Machine-learning estimates, not calculations

* zinc-blende ZnSe, Co interstitial paired with C at an interstitial site at nearest-neighbour distance: estimated HSE06 (remark: shallow levels aren't counted) +2/+1 thermodynamic level (from VBM) 0.29 eV
* beta-Si3N4 in P63/m, substitutional Hf on the Si site next to a single Li interstitial: surrogate HSE06 (remark: shallow levels aren't counted) +1/0 level, VBM-referenced 3.87 eV
* 3C-SiC, Ni_C substitution next to interstitial Be: ML-HSE06 (remark: shallow levels aren't counted) thermodynamic charge transition level (+1/0) from the valence band 1.03 eV
* rutile GeO2, complex of N on the O site and a C interstitial: estimated HSE06 (remark: shallow levels aren't counted) thermodynamic charge transition level (0/-1) from the valence band 3.7 eV
* silicon, Co atom at an interstitial site beside a V_Si vacancy: surrogate HSE06 (remark: shallow levels aren't counted) -1/-2 level relative to the VBM 1.11 eV
* crystalline InGaZnO4, with Ga and Zn ordered in rows, Ag_In substitutional defect as a nearest neighbour of Hf at a site normally held by Ga: ML-estimated HSE06 (remark: shallow levels aren't counted) 0/-1 level relative to the VBM 1.1 eV
* zinc-blende InP, complex of Ga in place of one P atom and Mg on the In site: ML-HSE06 (remark: shallow levels aren't counted) energy of the +3/+1 transition above the valence band top 0.39 eV
* corundum (Al2O3), P substituting for Al adjacent to the Fe_Al substitutional defect: estimated HSE06 (remark: shallow levels aren't counted) ε(+3/+2) above the valence band maximum 0.29 eV
* cubic Y2O3 in Ia-3, Cl atom occupying an O site paired with a vacancy on the Y site: surrogate HSE06 (remark: shallow levels aren't counted) location of ε(+1/0) above the valence band edge 1.22 eV
* β-Ga2O3, Hf_Ga-Na_Ga complex: ML-predicted HSE06 (remark: shallow levels aren't counted) thermodynamic +2/+1 level above the valence band 0.28 eV
* Cu2O in Pn-3m, Si_O-Co_i pair: surrogate HSE06 (remark: shallow levels aren't counted) ε(0/-1) referenced to the valence band edge 1.91 eV
* monoclinic HfO2, interstitial Co as a nearest neighbour of an interstitial N atom: ML-predicted HSE06 (remark: shallow levels aren't counted) ε(+6/+5) above the valence band maximum 0.47 eV